Sr₇Mg (Fm3̄m, cubic)
functional: ML-r²SCAN
estimated energy band gap: 0.00 eV